Machine-learning estimates, not calculations

{"formula": "SiC", "sg": "P63mc", "case": "interstitial iodine diffusion, 4H, charge +3", "xc": "surrogate r2SCAN", "migration barrier [eV]": 2.8}
{"formula": "polar orthorhombic HfO2", "sg": "Pca21", "case": "B on Hf's site next to Te on O's site", "xc": "ML-predicted HSE06", "binding energy (positive if they attract) (B_Hf(-3) + Te_O(0) → B_Hf–Te_O(-3)) [eV]": 2.01}